Estimated by a model fitted to DFT

{"compound": "Ga2O3", "space_group": "C2/m", "system": "Sb migration by the interstitial mechanism, β-phase, charge +1", "method": "surrogate r²SCAN", "migration barrier [eV]": 0.61}
{"compound": "InP (indium phosphide)", "system": "Vac_In-mediated Mn_In diffusion, singly positive", "method": "ML-r²SCAN", "migration barrier [eV]": 2.15}
{"compound": "AlN (aluminum nitride)", "system": "O interstitial migration, doubly positive", "method": "ML-predicted r²SCAN", "migration barrier [eV]": 2.13}
{"compound": "Ag", "space_group": "Fm-3m", "system": "Sn migration by the vacancy mechanism, fcc, on Ag's site, paired with a vacancy of Ag", "method": "estimated r²SCAN", "migration barrier [eV]": 0.63}
{"compound": "rhombohedral yttrium oxyfluoride", "space_group": "R-3m", "system": "As interstitial migration, singly negative", "method": "surrogate HSE", "migration barrier [eV]": 1.17}
{"compound": "rhombohedral lithium tantalate", "space_group": "R3c", "system": "Ga interstitial migration, triply positive", "method": "ML-r²SCAN", "migration barrier [eV]": 1.89}
{"compound": "zincblende zinc sulfide", "space_group": "F-43m", "system": "N interstitial migration, triply negative", "method": "ML-estimated r²SCAN", "migration barrier [eV]": 1.74}
{"compound": "AlAs (aluminum arsenide)", "system": "vanadium interstitial migration, doubly positive", "method": "ML-estimated r²SCAN", "migration barrier [eV]": 1.64}
{"compound": "orthorhombic yttrium fluoride", "space_group": "Pnma", "system": "Ni interstitial migration, triply positive", "method": "estimated HSE", "migration barrier [eV]": 1.9}
{"compound": "InGaAs2", "space_group": "P-4m2", "system": "Mo migration by the interstitial mechanism, ordered zinc-blende, charge +3", "method": "ML-estimated HSE", "migration barrier [eV]": 1.41}
{"compound": "rutile tin dioxide", "space_group": "P42/mnm", "system": "N interstitial migration, doubly positive", "method": "ML-estimated r²SCAN", "migration barrier [eV]": 1.35}
{"compound": "C54 titanium disilicide", "space_group": "Fddd", "system": "Vac_Si-mediated Pt_Si diffusion", "method": "ML-estimated r²SCAN", "migration barrier [eV]": 1.4}
{"compound": "α-quartz germanium dioxide", "space_group": "P3121", "system": "As interstitial migration, net charge +5", "method": "ML-r²SCAN", "migration barrier [eV]": 1.52}
{"compound": "GaSb (gallium antimonide)", "system": "Pt interstitial migration, net charge 0", "method": "ML-estimated HSE", "migration barrier [eV]": 0.48}
{"compound": "monoclinic zirconia", "space_group": "P21/c", "system": "Hf interstitial migration, net charge 0", "method": "ML-HSE", "migration barrier [eV]": 2.45}
{"compound": "ordered ferroelectric Hf0.5Zr0.5O2", "space_group": "Pc", "system": "Ba interstitial migration, doubly positive", "method": "estimated r²SCAN", "migration barrier [eV]": 1.89}